Surrogate-model predictions for materials that may not exist

Ce3O2Se3 (I4/mmm); ML-DFT-r2SCAN; shear modulus: 39.2 GPa
CuO6Sc3 (Imma); ML-DFT-r2SCAN; shear modulus: 78 GPa
In3Co10Si3Ge5 (Cm); ML-DFT-r2SCAN; shear modulus: 76 GPa
AsCeO3 (P21/c); ML-r²SCAN+U+rVV10; shear modulus: 40.5 GPa
Li2Mo6Se3Te3 (P-3); ML-r²SCAN+rVV10; shear modulus: 20.0 GPa
MgPd3Au (C2/c); ML-DFT-r2SCAN; shear modulus: 47.4 GPa
CoGa3O6 (R-3); ML-DFT-r2SCAN; shear modulus: 115 GPa
Ni2GaSe (Cmcm); ML-DFT-r2SCAN; shear modulus: 32.8 GPa
GaLa6Te5 (P-3m1); ML-r²SCAN+D4; shear modulus: 27.8 GPa
GeHo2MgO6 (P21/c); ML-DFT-r2SCAN; shear modulus: 101 GPa
Be2InSbN4 (Pc); ML-r²SCAN+rVV10; shear modulus: 100 GPa
CuSi64 (R-3m); ML-DFT-r2SCAN; shear modulus: 62 GPa